At the ML-r²SCAN+rVV10 level, a niobium (110) coating on Li-terminated lithium aluminate (101) (remark: this method failed a lab check) shows a W_sep of 1.2 J/m^2.

According to ML-r²SCAN+rVV10, an iridium (111) coating on tantalum monoboride (111) (remark: this method failed a lab check) has a W_sep of 5.4 J/m^2.

At the ML-r²SCAN+rVV10 level, a Cu3Au (111) coating on yttrium orthosilicate (−111) (remark: this method failed a lab check) shows a W_sep of 1.0 J/m^2.

According to ML-r²SCAN+rVV10, a cerium (001) coating on zinc oxide (10−10) (remark: this method failed a lab check) has a W_sep of 2.4 J/m^2.

According to ML-r²SCAN+rVV10, Au(111) on Sn-ended Zr2SnC(0001) (211 MAX structure) (remark: this method failed a lab check) has a W_sep of 2.2 J/m^2.

According to ML-r²SCAN+rVV10, an antimony (0001) coating on Ga-terminated Ti2GaC (0001) (remark: this method failed a lab check) has a W_sep of 0.8 J/m^2.

At the ML-r²SCAN+rVV10 level, a thallium (0001) coating on barium sulfate (001) (remark: this method failed a lab check) shows a W_sep of 0.3 J/m^2.

At the ML-r²SCAN+rVV10 level, a titanium nitride (001) coating on lead tungstate (001) (remark: this method failed a lab check) shows a W_sep of 0.9 J/m^2.

At the ML-r²SCAN+rVV10 level, an indium (101) coating on lanthanum phosphate (001) (remark: this method failed a lab check) shows a W_sep of 0.5 J/m^2.

At the ML-r²SCAN+rVV10 level, a sodium (110) coating on anatase-structured titanium dioxide (101) (remark: this method failed a lab check) shows a W_sep of 1.1 J/m^2.

At the ML-r²SCAN+rVV10 level, a bismuth (0001) coating on strontium oxide (110) (remark: this method failed a lab check) shows a W_sep of 0.7 J/m^2.

According to ML-r²SCAN+rVV10, a tantalum (110) coating on strontium stannate (001) (remark: this method failed a lab check) has a W_sep of 3.8 J/m^2.

At the ML-r²SCAN+rVV10 level, an aluminum (111) coating on diniobium carbide (01−11) (remark: this method failed a lab check) shows a W_sep of 3.1 J/m^2.

According to ML-r²SCAN+rVV10, a gallium (010) coating on ruthenium diboride (210) (remark: this method failed a lab check) has a W_sep of 2.5 J/m^2.

According to ML-r²SCAN+rVV10, a tantalum (110) coating on Sn-terminated strontium stannate (010) (remark: this method failed a lab check) has a W_sep of 3.8 J/m^2.

At the ML-r²SCAN+rVV10 level, an osmium (0001) coating on ε-TaN-structured tantalum nitride (11−20) (remark: this method failed a lab check) shows a W_sep of 3.1 J/m^2.